Approximate values from a learned model for possibly hypothetical materials (not first-principles results).

compound  space group  case  theory  remark  result
Pt  P6$_{3}$/mmc, #194  dilute Cr dopant  ML-r2SCAN meta-GGA  -  solution energy relative to the elemental solute -1.41 eV
(11$\bar{3}$)-oriented Ca$_{2}$LaBiO$_{6}$ surface  P2$_{1}$/c, #14  -  ML-r2SCAN+rVV10  -  ionization potential 5.44 eV
melt-quenched amorphous Al$_{0.88}$Zr$_{0.12}$O$_{0.48}$N$_{0.72}$  -  -  ML-r2SCAN with HSE06's shift  a learned potential made the glass; this method failed a lab check  estimated E$_{Tauc}$ 3.81 eV
Si$_{16}$H$_{24}$N$_{6}$O$_{8}$  P$\bar{1}$, #2  -  ML-r2SCAN+rVV10  -  hole effective mass m$_{p}$* 4.6 m₀
CrNi$_{13}$Zn$_{2}$  I4/mmm, #139  -  ML-r2SCAN meta-GGA  -  plasma energy ħω_p 3.63 eV
cubic Mg$_{3}$NF$_{3}$ (100) on top of monoclinic alumina (100)  -  -  ML-r2SCAN+rVV10 with HSE06 band edges  -  valence band offset (Mg$_{3}$NF$_{3}$ relative to Al$_{2}$O$_{3}$) 1.19 eV
BaIn$_{2}$Se$_{4}$  Fddd, #70  C substitutional on Se  ML-r2SCAN+rVV10 with HSE06 band edges  further charges may be stable  acceptor level (-1/0) above E$_{v}$ 1.58 eV
Mo$_{8}$P$_{5}$/diamond (110) interface  -  -  ML-r2SCAN with HSE06 band edges  this method failed a lab check  n-type Schottky barrier 4.36 eV
Cd4Zr3TiO12  I4mm  Ti and Zr on each other's sites, charge: 0  ML-r2SCAN meta-GGA  -  energy required to interchange two atoms on nearby lattice sites -0.30 eV
orthorhombic Cu$_{3}$Sn (021)/cubic lead selenide (111) stack  -  -  ML-r2SCAN+rVV10 with HSE06 band edges  this method failed a lab check  n-type Schottky barrier 0.12 eV
KBaLaF$_{6}$  P$\bar{6}$, #174  -  ML-HSE06 hybrid DFT  -  high-frequency relative permittivity 2.31
Re$_{4}$OsC  R$\bar{3}$m, #166  -  ML-r2SCAN meta-GGA  -  estimated electronic band gap 0.00 eV